Estimates, from a fitted model

Columns: ML-estimated forbidden gap [electronvolts]; ML-estimated isotropic shear modulus [GPa]
Mo2SCl2 | 1.78, 19
NaInI2.4Cl1.6O12 | 4.70, 14
LaAg2NO5 | 2.94, 18
CoTa2Se0.04O5.81N0.1 | 3.00, 80
RbGdMgTe3 | 2.41, 13
Lu0.58Tb0.42VO4 | 3.58, 53
Ba6Ru2N6O | 0.42, 26
La3ZnAlSe7 | 2.38, 26
K1.7Rb0.3PtSe2 | 1.62, 15
Al0.6AsB5.4 | 3.04, 150
K2NaLuCl6 | 6.93, 11
Zn0.5Al2.25Ag0.25S0.2Te3.8 | 1.91, 18
Sb2O4.7S0.3 | 3.79, 26
Bi2Te2.98S0.02 | 0.17, 18
Rb12Na2Cd3I18Cl2 | 4.12, 6.1
Li2CrSe4 | 0.93, 10
Sc1.99Cr0.01Mo3O12 | 3.63, 22
Ti0.7Si0.3O2 | 3.37, 80
AlSb0.38As0.62 | 1.72, 38
Bi3Se2PO11 | 3.67, 27
RbTe4Cd2Ga | 1.62, 11
Al0.4Ga0.6As0.8P0.2 | 2.08, 45
As2Te2.4Mn0.6 | 0.72, 20
Tl0.4K1.6Ag4Pt3N12O24 | 2.19, 12
monoclinic Er4Ti(SO)4 (C2/m, monoclinic) | 0.94, 49
Rb2Ba3Se4 | 3.17, 14
P0.1As1.9O3 | 4.00, 14
NaSmSi2O6 | 6.56, 49
AgS3 | 2.32, 11
Ag1.89Ni0.11O | 1.54, 15
Si6GeSe10 | 2.21, 12
rhombohedral KBiO3 (R-3, rhombohedral) | 2.41, 26